Estimates for ideal, clean interfaces

## P4/mbm Mo3B2(201) on Pm-3m Sc3InN(110)
ML-estimated r2SCAN+rVV10 results
ideal work of separation: 3.07 J m⁻²

## cadmium(0001)/Ta-terminated tantalum diboride (0001) interface
ML-estimated r2SCAN+rVV10 results
remark: this method has passed no lab check, and failed one on pairs that react
ideal work of separation: 3.08 J m⁻²

## SrCaSn(001) on a bismuth metasilicate (110) substrate
ML-estimated r2SCAN+rVV10 results
ideal work of separation: 1.82 J m⁻²

## Pd3Te2(110) on a Ti4O5(100) substrate
ML-estimated r2SCAN+rVV10 results
ideal work of separation: 2.42 J m⁻²

## P213 PtAl(111) on I4/mmm In(101)
ML-estimated r2SCAN+rVV10 results
ideal work of separation: 2.43 J m⁻²

## pentatitanium trisilicide (0001) on a SnSb2Te4(0001) substrate
ML-estimated r2SCAN+rVV10 results
remark: this method failed a lab check: work of separation
ideal work of separation: 2.16 J m⁻²

## bcc tungsten(111) on a sodium yttrium sulfide (0001) substrate
ML-estimated r2SCAN+rVV10 results
remark: this method failed a lab check: work of separation
ideal work of separation: 0.75 J m⁻²

## dinickel germanide (100) on a bismuth oxyselenide (103) substrate
ML-estimated r2SCAN+rVV10 results
remark: this method failed a lab check: work of separation
ideal work of separation: 1.27 J m⁻²

## I-4 ZnAl2Se4(100) on R-3m NaHoS2(10-14)
ML-estimated r2SCAN+rVV10 results
ideal work of separation: 0.22 J m⁻²

## I4/mcm Mo5Si3(110) on Pnma YScO3(001)
ML-estimated r2SCAN+rVV10 results
remark: this method failed a lab check: work of separation
ideal work of separation: 1.8 J m⁻²

## YIr2(111) on a platinum silicide (100) substrate
ML-estimated r2SCAN+rVV10 results
ideal work of separation: 3.72 J m⁻²

## cobalt aluminide (110)/yttrium monosilicide (111) interface
ML-estimated r2SCAN+rVV10 results
remark: this method has passed no lab check, and failed one on pairs that react
ideal work of separation: 2.72 J m⁻²

## PdHg(110) on a praseodymium(0001) substrate
ML-estimated r2SCAN+rVV10 results
ideal work of separation: 2.44 J m⁻²

## zirconium dodecaboride (111) on a Co2AlSi2(0001) substrate
ML-estimated r2SCAN+rVV10 results
ideal work of separation: 3.33 J m⁻²

## Fm-3m TiN(100) on R-3m SrSn2As2(0001)
ML-estimated r2SCAN+rVV10 results
ideal work of separation: 0.55 J m⁻²

## titanium monosilicide (001) on a bismuth iridate (111) substrate
ML-estimated r2SCAN+rVV10 results
ideal work of separation: 3.27 J m⁻²

## BaNbO3(111) on a Pt2Si3(0001) substrate
ML-estimated r2SCAN+rVV10 results
ideal work of separation: 2.59 J m⁻²

## cesium(110) on a Pd3B(001) substrate
ML-estimated r2SCAN+rVV10 results
ideal work of separation: 1.23 J m⁻²

## P-6m2 WC(10-11) on Cmcm NiB(010)
ML-estimated r2SCAN+rVV10 results
ideal work of separation: 3.73 J m⁻²

## Pm(0001) on a hexagonal gallium nitride (0001)A substrate
ML-estimated r2SCAN+rVV10 results
remark: this method failed a lab check: work of separation
ideal work of separation: 3.82 J m⁻²

## magnesium diboride (10-11) on a CuAu(001) substrate
ML-estimated r2SCAN+rVV10 results
ideal work of separation: 3.13 J m⁻²

## Pm-3m ScPt3(100) on Fm-3m Fe3Al(100)
ML-estimated r2SCAN+rVV10 results
ideal work of separation: 5.17 J m⁻²

## rhodium(III) sulfide (100) on a lead fluoride (110) substrate
ML-estimated r2SCAN+rVV10 results
ideal work of separation: 0.54 J m⁻²

## scandium dodecaboride (110) on a CaPtO3(110) substrate
ML-estimated r2SCAN+rVV10 results
remark: this method failed a lab check: work of separation
ideal work of separation: 4.79 J m⁻²

## Cu3Au(111) on Sc-ended ScB2(0001) (aluminium diboride structure)
ML-estimated r2SCAN+rVV10 results
remark: this method has passed no lab check, and failed one on pairs that react
ideal work of separation: 3.43 J m⁻²

## Mo3B2(100) on a Ti5Si4(101) substrate
ML-estimated r2SCAN+rVV10 results
ideal work of separation: 4.61 J m⁻²

## SmRh(100) on a Ta4N5(100) substrate
ML-estimated r2SCAN+rVV10 results
ideal work of separation: 3.56 J m⁻²

## Hf5Te4(100) on a vanadium(110) substrate
ML-estimated r2SCAN+rVV10 results
ideal work of separation: 2.08 J m⁻²

## titanium dioxide (101) (I41/amd) on a potassium iodide (100) substrate
ML-estimated r2SCAN+rVV10 results
ideal work of separation: 0.47 J m⁻²

## cadmium(0001)/tantalum hemicarbide (01−11) interface
ML-estimated r2SCAN+rVV10 results
remark: this method has passed no lab check, and failed one on pairs that react
ideal work of separation: 2.03 J m⁻²

## palladium monotelluride (10-10) on a tin(110) substrate
ML-estimated r2SCAN+rVV10 results
ideal work of separation: 1.12 J m⁻²

## SrNb4O6(001) on a cubic lanthanum(100) substrate
ML-estimated r2SCAN+rVV10 results
ideal work of separation: 1.86 J m⁻²